SrRh2(TeO3)4 [P2/m] was studied in ML-DFT-HSE06, where its electronic permittivity equals 4.4.
Ge1 Pb2 S4 [No. 70] was studied in ML-DFT-r2SCAN, where its electronic permittivity by r2SCAN equals 7.6.
Within ML-DFT-HSE06, Ca2PdF6 [P42/mnm] is found to have an electronic permittivity of 2.2.
Ag1 Cu2 Fr3 O6 [No. 63] was studied in ML-DFT-r2SCAN, where its electronic permittivity equals 4.1.
Ac3 Ag2 Cl2 I1 Se4 [No. 2] was studied in ML-DFT-r2SCAN, where its electronic permittivity by r2SCAN equals 5.7.
Within ML-HSE06, on the structure from r2SCAN+rVV10, As2 S1 Se1 Te1 [No. 9] is found to have an electronic permittivity in HSE06 of 13.
Within ML-r2SCAN and r2SCAN+rVV10, Bi2 Hg3 I8 Se2 [No. 12] is found to have an electronic permittivity of 6.7.
Cs1 Li1 O3 Th1 [No. 63] was studied in ML-DFT-r2SCAN, where its electronic permittivity by r2SCAN equals 3.4.
GaO [Pbca] was studied in ML-DFT-r2SCAN, where its electronic permittivity by r2SCAN equals 4.2.
Cu2TaO4 [Pnma] was studied in ML-DFT-r2SCAN, where its electronic permittivity equals 8.
Within ML-HSE06, on the structure from r2SCAN, Bi3ScO6 [Cmc21] is found to have an electronic permittivity of 5.3.
Ba3Al4B2H24 [P21/c] was studied in ML-DFT-HSE06, where its electronic permittivity equals 3.1.
Within ML-DFT-HSE06, B4 Ba6 Mg3 S11 [No. 150] is found to have an electronic permittivity of 4.5.
Within ML-PBE0, lanthanum oxide [No. 38] is found to have an electronic permittivity of 3.9.
Within ML-DFT-HSE06, F12 Nb2 Ni1 [No. 2] is found to have an electronic permittivity of 2.3.
Within ML-r2SCAN+U and HSE06, Cu2 O2 S2 Sr2 Zn1 [No. 139] is found to have an electronic permittivity of 5.3.
neodymium bromide [No. 63] was studied in ML-r2SCAN and r2SCAN+rVV10, where its electronic permittivity equals 4.2.
Within ML-DFT-HSE06, Ca2 F1 P1 [No. 10] is found to have an electronic permittivity of 5.1.
Au1 Hf1 O5 Tl1 [No. 90] was studied in ML-DFT-HSE06, where its electronic permittivity equals 5.1.
Cu2 Fe1 In1 Te4 [No. 82] was studied in ML-r2SCAN and r2SCAN+rVV10, where its electronic permittivity equals 14.
Al2 O6 Te1 [No. 5] was studied in ML-DFT-r2SCAN, where its electronic permittivity by r2SCAN equals 3.1.
HgCdBr2 [R-3m] was studied in ML-DFT-HSE06, where its electronic permittivity equals 4.4.
Within ML-r2SCAN+U and HSE06, K2CsF6 [Fm-3m] is found to have an electronic permittivity of 2.2.
Ga8SeS7BrCl7 [P-1] was studied in ML-r2SCAN and r2SCAN+rVV10, where its electronic permittivity equals 3.9.
Ba7 F16 Sr1 [No. 47] was studied in ML-DFT-HSE06, where its electronic permittivity equals 2.2.
Cd3 O14 Si4 Sr3 [No. 1] was studied in ML-DFT-HSE06, where its electronic permittivity equals 2.9.
K2Sn2O3 [I213] was studied in ML-DFT-r2SCAN, where its electronic permittivity equals 4.5.
Within ML-DFT-r2SCAN, C1 N5 O2 Ra1 [No. 14] is found to have an electronic permittivity of 3.0.
Within ML-DFT-r2SCAN, Al2 Ca2 S5 [No. 164] is found to have an electronic permittivity by r2SCAN of 4.4.
SnTaF7 [P21] was studied in ML-DFT-HSE06, where its electronic permittivity equals 2.7.
Within ML-r2SCAN0, K2RhF6 [P-3m1] is found to have an electronic permittivity of 2.3.
Ba2 O8 Sr1 V2 [No. 1] was studied in ML-DFT-r2SCAN, where its electronic permittivity equals 3.5.